{"formula": "BiGaIr2S6", "sg": "P21/m", "case": "V on Ir's site", "xc": "ML-HSE06", "remark": "further charges may be stable", "ε(-/0) − E_v [eV]": 0.80}
{"formula": "Mg3TeO6", "sg": "R-3", "case": "N incorporated on the O sublattice", "xc": "ML-r2SCAN with HSE06 band edges", "remark": "further charges may be stable", "ε(-/0) − E_v [eV]": 2.76}
{"formula": "SrF2", "sg": "Fm-3m", "case": "F vacancy", "xc": "ML-r2SCAN with HSE06 band edges", "remark": "further charges may be stable", "ε(-/0) − E_v [eV]": 8.46}
{"formula": "In2MgSiO4", "sg": "Cm", "case": "Si vacancy", "xc": "ML-DD-RSH-CAM", "remark": "further charges may be stable", "ε(-/0) − E_v [eV]": 0.54}
{"formula": "PbNa8O6", "sg": "R-3", "case": "Ca incorporated on the Na sublattice", "xc": "ML-r2SCAN with HSE06 band edges", "remark": "further charges may be stable", "ε(-/0) − E_v [eV]": 2.76}
{"formula": "In2Li2TeS3", "sg": "C2", "case": "Te vacancy", "xc": "ML-r2SCAN+rVV10 with HSE06 band edges", "remark": "further charges may be stable", "ε(-/0) − E_v [eV]": 2.37}
{"formula": "MgCrO4", "sg": "Cmcm", "case": "P on Cr's site", "xc": "ML-DD-RSH-CAM", "remark": "further charges may be stable", "ε(-/0) − E_v [eV]": 2.86}
{"formula": "AuBiPbS3", "sg": "R3m", "case": "S vacancy", "xc": "ML-DD-RSH-CAM", "remark": "further charges may be stable", "ε(-/0) − E_v [eV]": 1.36}
{"formula": "orthorhombic Sb2O3", "sg": "Pccn", "case": "Mg incorporated on the Sb sublattice", "xc": "ML-r2SCAN with HSE06 band edges", "remark": "further charges may be stable", "ε(-/0) − E_v [eV]": 0.47}
{"formula": "Zr4Ni3S8", "sg": "R3", "case": "Ni interstitial", "xc": "ML-r2SCAN+rVV10 with HSE06 band edges", "remark": "further charges may be stable", "ε(-/0) − E_v [eV]": 0.83}
{"formula": "InLiS2", "sg": "R-3m", "case": "N incorporated on the S sublattice", "xc": "ML-r2SCAN with HSE06 band edges", "remark": "further charges may be stable", "ε(-/0) − E_v [eV]": 0.78}
{"formula": "Be4Zn3CdSe8", "sg": "Pm", "case": "Cd-on-Be antisite defect", "xc": "ML-r2SCAN with HSE06 band edges", "remark": "further charges may be stable", "ε(-/0) − E_v [eV]": 3.16}
{"formula": "MgSiP2", "sg": "I-42d", "case": "Li incorporated on the Mg sublattice", "xc": "ML-DD-RSH-CAM", "remark": "further charges may be stable", "ε(-/0) − E_v [eV]": 0.31}
{"formula": "Mg2SbN3", "sg": "Cmc2_1", "case": "Li incorporated on the Mg sublattice", "xc": "ML-r2SCAN with HSE06 band edges", "remark": "further charges may be stable", "ε(-/0) − E_v [eV]": 1.06}
{"formula": "SnCu2Sc2CaS6", "sg": "Cmc2_1", "case": "N incorporated on the S sublattice", "xc": "ML-r2SCAN with HSE06 band edges", "remark": "further charges may be stable", "ε(-/0) − E_v [eV]": 0.04}
{"formula": "PdN2O6", "sg": "P2_1/c", "case": "C incorporated on the O sublattice", "xc": "ML-r2SCAN+rVV10 with HSE06 band edges", "remark": "further charges may be stable", "ε(-/0) − E_v [eV]": 2.19}
{"formula": "MgZrF6", "sg": "P2/c", "case": "Mg interstitial", "xc": "ML-r2SCAN+rVV10 with HSE06 band edges", "remark": "further charges may be stable", "ε(-/0) − E_v [eV]": 7.95}
{"formula": "Al2Si2O7", "sg": "C2/c", "case": "Mg incorporated on the Al sublattice", "xc": "ML-DD-RSH-CAM", "remark": "further charges may be stable", "ε(-/0) − E_v [eV]": 3.14}
{"formula": "SnZnAsP", "sg": "I2_12_12_1", "case": "C incorporated on the As sublattice", "xc": "ML-HSE06", "remark": "further charges may be stable", "ε(-/0) − E_v [eV]": 0.02}
{"formula": "Hg3Cs6Te2O", "sg": "C2/c", "case": "Hg vacancy", "xc": "ML-r2SCAN+rVV10 with HSE06 band edges", "remark": "further charges may be stable", "ε(-/0) − E_v [eV]": 1.09}
{"formula": "SnS2", "sg": "I-42d", "case": "F on S's site", "xc": "ML-DD-RSH-CAM", "remark": "further charges may be stable", "ε(-/0) − E_v [eV]": 2.32}
{"formula": "GaYF6", "sg": "Fm-3m", "case": "Ga vacancy", "xc": "ML-DD-RSH-CAM", "remark": "further charges may be stable", "ε(-/0) − E_v [eV]": 4.92}
{"formula": "Ba5Si2N6", "sg": "P2_12_12_1", "case": "K incorporated on the Ba sublattice", "xc": "ML-r2SCAN with HSE06 band edges", "remark": "further charges may be stable", "ε(-/0) − E_v [eV]": 0.57}
{"formula": "Sr3B2S6", "sg": "C2/c", "case": "Si on B's site", "xc": "ML-HSE06", "remark": "further charges may be stable", "ε(-/0) − E_v [eV]": 2.22}
{"formula": "Ga8SbAs7", "sg": "F-43m", "case": "Hf incorporated on the Ga sublattice", "xc": "ML-DD-RSH-CAM", "remark": "further charges may be stable", "ε(-/0) − E_v [eV]": 1.32}
{"formula": "SiAs2", "sg": "Pbam", "case": "O incorporated on the As sublattice", "xc": "ML-HSE06", "remark": "further charges may be stable", "ε(-/0) − E_v [eV]": 1.02}
{"formula": "MgY2Se4 spinel", "case": "Li incorporated on the Mg sublattice", "xc": "ML-HSE06", "remark": "further charges may be stable", "ε(-/0) − E_v [eV]": 0.14}
{"formula": "SnNaB5O9", "sg": "P2_1/c", "case": "Na-on-Sn antisite defect", "xc": "ML-r2SCAN with HSE06 band edges", "remark": "further charges may be stable", "ε(-/0) − E_v [eV]": 1.77}
{"formula": "ScAgP2Se6", "sg": "P-31c", "case": "Ag-on-Sc antisite defect", "xc": "ML-r2SCAN+rVV10 with HSE06 band edges", "remark": "further charges may be stable", "ε(-/0) − E_v [eV]": 0.56}
{"formula": "SrSi3N2O4", "sg": "P2_1", "case": "N vacancy", "xc": "ML-DD-RSH-CAM", "remark": "further charges may be stable", "ε(-/0) − E_v [eV]": 5.41}
{"formula": "CsBeSb", "sg": "I4/mmm", "case": "Sb on Be's site", "xc": "ML-HSE06", "remark": "further charges may be stable", "ε(-/0) − E_v [eV]": 0.79}
{"formula": "BeZn4S5", "sg": "I-4m2", "case": "S-on-Be antisite defect", "xc": "ML-HSE06", "remark": "further charges may be stable", "ε(-/0) − E_v [eV]": 2.11}